Fd-3m HfW2(100) on Fdd2 PtF4(100)
functional: ML-r2SCAN+rVV10
remark: this method failed a lab check
interfacial work of separation: 6.20 J m-2

NiGe(011)/SnO₂(110) interface
functional: ML-r2SCAN+rVV10
remark: this method failed a lab check
interfacial work of separation: 1.48 J m-2

Fm-3m MgO(100) on P4/nmm ThOTe(001)
functional: ML-r2SCAN+rVV10
remark: this method failed a lab check
interfacial work of separation: 0.32 J m-2

Ag₂SO₄(001)/SnS₂(0001) interface
functional: ML-r2SCAN+rVV10
remark: this method failed a lab check
interfacial work of separation: 0.37 J m-2

I-42d CuGaS2(110) on Fm-3m CoSi2(110)
functional: ML-r2SCAN+rVV10
remark: this method failed a lab check
interfacial work of separation: 1.73 J m-2

TiPtGe(110)/CuAl₂(101) interface
functional: ML-r2SCAN+rVV10
remark: this method failed a lab check
interfacial work of separation: 3.02 J m-2

HfB₂(10-11)/Th₂N₂Te(102) interface
functional: ML-r2SCAN+rVV10
remark: this method failed a lab check
interfacial work of separation: 1.50 J m-2

Fm-3m Au(110) on P-3m1 CaMg2Bi2(01-11), fit 4
functional: ML-r2SCAN+rVV10
remark: this method failed a lab check
interfacial work of separation: 1.56 J m-2

CoSi₂(110)/BeS(110) interface
functional: ML-r2SCAN+rVV10
remark: this method failed a lab check
interfacial work of separation: 0.84 J m-2

Pnma TaVO5(100) on Pbcn W2C(010)
functional: ML-r2SCAN+rVV10
remark: this method failed a lab check
interfacial work of separation: 2.06 J m-2

Ba₂ZnN₂(110)/BeTe(110) interface
functional: ML-r2SCAN+rVV10
remark: this method failed a lab check
interfacial work of separation: 0.52 J m-2

I4/mcm KN3(112) on Pnma SrCaGe(001)
functional: ML-r2SCAN+rVV10
remark: this method failed a lab check
interfacial work of separation: 0.62 J m-2

TaAs₂(20-1)/Pd(100) interface
functional: ML-r2SCAN+rVV10
remark: this method failed a lab check
interfacial work of separation: 3.39 J m-2

TiAl(001)/NaBr(100) interface
functional: ML-r2SCAN+rVV10
remark: this method failed a lab check
interfacial work of separation: 0.59 J m-2

Ho₂O₂Se(01-11)/K₂PtS₂(011) interface
functional: ML-r2SCAN+rVV10
remark: this method failed a lab check
interfacial work of separation: 0.44 J m-2

Ni₃Se₂(10-11)/Cu(100) interface
functional: ML-r2SCAN+rVV10
remark: this method failed a lab check
interfacial work of separation: 1.88 J m-2